Machine-learning estimates, not calculations

| Formula | Method | Remark | Work of separation [J/m²] |
|---|---|---|---|
| WC(10-10) on a LaInO3(100) substrate | ML-estimated r2SCAN+rVV10 | this method failed a lab check: work of separation | 1.89 |
| Nb5Te4(110) on a GdGaO3(001) substrate | ML-estimated r2SCAN+rVV10 | this method failed a lab check: work of separation | 0.97 |
| P42/mnm CoGa3(001) on R-3m CuGaO2(01-12) | ML-estimated r2SCAN+rVV10 | this method failed a lab check: work of separation | 1.38 |
| Rh(111) on a KBr(100) substrate | ML-estimated r2SCAN+rVV10 | this method failed a lab check: work of separation | 0.53 |